Approximate values: calculated results with some random noise added.

The table lists the approximate HSE pair binding energy for H(i)× + H(i)× → (H(i)–H(i))× (positive = bound) for the complex formed by a H interstitial and a H interstitial in cubic diamond (C) as about 2.84 eV.
Property: metastable Ec − ε(-/2-); system: the complex formed by a F dopant on an O site and a H interstitial in low quartz (SiO2); approximate HSE value: about 1.81 eV.
For the E_seg (relative to bulk GaSb) of Cu as an interstitial at the interface of InAs on GaSb(001) (1.33×10¹⁴ per cm²), approximate HSE yields -0.1 eV.
For the complex formed by a Lu dopant on a Hf site and a N dopant on an O site in baddeleyite-type HfO2, approximate HSE gives the metastable ε(0/-) − Ev as about 1.90 eV.
As for Sn incorporated on Ga or In sites at the In0.25Ga0.75N/GaN(0001) heterojunction interface (2.85 x 10^14 cm^-2), the E_seg (relative to bulk In0.25Ga0.75N) with approximate r²SCAN comes out at -0.1 eV.
Property: pair binding energy for neutral defects (positive = bound); system: Ta on Zr's site next to a vacancy of O in monoclinic ZrO2 (P21/c); approximate HSE value: about 0.51 eV.
Using approximate r2SCAN+rVV10 with HSE06 band edges, we find that the valence-band edge of Mo0.25W0.75S2 above that of WSeTe for WSeTe on Mo0.25W0.75S2 (remark: this method failed a lab check: barrier for holes) is about -1.2 eV.
The approximate HSE prediction for the metastable Ec − ε(5-/6-) of P on Si's site next to P on Si's site in beta-Si3N4 (P63/m) (remark: P_Si–P_Si(-6) may not be converged; some electrons of P_Si–P_Si(-6) may be the host's own) is 1.13 eV.
The approximate HSE06 (VASP, unrelaxed, spin orbit: False) number for the E_seg (bulk → site) of the Sb-doped a-Ti0.50(Si,Ge)0.50/Si0.5Ge0.5 contact (sample 6, dopant on Ge site 3 in plane 4, with 1 Ge and 3 Si neighbors) is -0.2 eV.
The approximate HSE result for the metastable ε(2+/+) − Ev of the complex formed by a missing O atom and a H interstitial in bixbyite Sc2O3 (remark: the atom fills the vacancy) is 1.44 eV.
